Learned estimates of DFT results (not simulated directly)

ReMoSe4 in P-6m2 | ML-r²SCAN+rVV10 | mean linear thermal expansion at 300 K: 7.7 ppm/K
monoclinic iron(III) bromide (FeBr3) in P2/c, monoclinic | ML-r²SCAN+U+rVV10 (remark: without LO-TO splitting) | highest zone-center phonon frequency: 273 cm-1
orthorhombic BiTaO4(010)/orthorhombic Sc2S3(001) | ML-r²SCAN+rVV10 with HSE06 band edges | valence offset (film less substrate): -1.45 eV
Pm2YAs6Pd21 in Fm-3m | ML-r²SCAN | phonon-limited resistivity at 300 K: 66 μΩ cm
2L-NbO2I | ML-r²SCAN+rVV10 (remark: this method failed a lab check) | work of separation: 0.267 J/m²
amorphous Mg62Ga38 oxide | an ML model of a learned potential | density: 3.53 g/cm³
Sc2RuIr in P4/mmm | ML-r²SCAN | shear modulus: 77 GPa
orthorhombic Ba2Mn2Zn3O7 in Imm2, orthorhombic, v_O migration, ion charge: -2, path: the easiest | ML-r²SCAN on a learned potential's paths | migration barrier: 0.79 eV
In0.375Al0.625As0.5625Sb0.4375/In0.4375Ga0.5625As0.75Sb0.25 on Hg0.6875Zn0.3125S(001) | ML-HSE06 + spin-orbit coupling (remark: this method failed a lab check) | hole barrier from the first layer into the second: -0.08 eV
rhombohedral Pd2Se3 in R-3m, rhombohedral | ML-r²SCAN+rVV10 (remark: without LO-TO splitting) | highest zone-center phonon frequency: 232 cm-1
hexagonal cobalt (Co) in P63/mmc, hexagonal, dilute Hf solute | ML-r²SCAN | heat of solution from its element: -0.10 eV
monoclinic SrLaMnNbO6 in Pc, monoclinic | ML-r²SCAN | mean electron effective mass: 5.2 m_e
tetragonal YCuSbO in P4/nmm, tetragonal | ML-r²SCAN+U | formation energy: -1.83 eV/atom
tetragonal Al4Fe3Co9Cu2 in I-42m, tetragonal | ML-r²SCAN | shear modulus: 98 GPa
RhGa on Si(001), with segregated Al | ML-r²SCAN | interface energy: 0.39 J/m²
ZrW2 on 4H-SiC(000-1) | ML-r²SCAN | interface energy: 0.66 J/m²